N8H8O2 in Imma, nitrogen monovacancy / ML-HSE06 hybrid DFT (remark: further charges may be stable) / transition level above valence band (+1/0): 2.47 eV
Ca2NiHf3 in P-62m / ML-r2SCAN meta-GGA / phonon-limited resistivity at 300 K: 85 μΩ cm
Pm-3m NdZn(110) on I41/a CaWO4(001) / ML-r2SCAN+rVV10 with HSE06 band edges (remark: this method failed a lab check; 4f levels left out) / electron barrier: 0.58 eV
CdAl2Si6O16 in P1 / ML-HSE06 hybrid DFT / electronic permittivity: 2.29
Cu3Hf3S8 in R-3m / ML-r2SCAN meta-GGA / estimated band gap: 0.00 eV
InRhO3 in P63/mmc, (0001) surface / ML-r2SCAN meta-GGA / ionization energy: 5.26 eV
amorphous zirconium titanium boron oxide (Zr0.47Ti0.35B0.18O1.91) / ML-r2SCAN meta-GGA (remark: a learned potential made the glass) / static dielectric constant: 21.2
ScTl3Ge3Sb2S12 in C2 / ML-HSE06 hybrid DFT / estimated band gap: 2.47 eV
Sr2CaBN3 in P4/mmm, lanthanum substituting for boron / ML-r2SCAN with HSE06 band edges (remark: further charges may be stable) / transition level above valence band (0/-1): 1.31 eV
Ca5Ga6O14 in Cmc2_1, silicon substituting for gallium / an ML model of the study of a defect (r2SCAN, against HSE06's band edges) (remark: further charges may be stable) / defect's formation energy in mid-gap, under the growth that favours it: -0.76 eV
amorphous Si30Zr7O40.9N22 / ML-r2SCAN+rVV10 (remark: a learned potential made the glass) / Young's modulus: 123 GPa
Sr5Nb4O15 in P-3m1, one strontium and one niobium atom with their lattice sites swapped, charge: 0 / ML-r2SCAN meta-GGA / energy to exchange two nearby atoms: 3.43 eV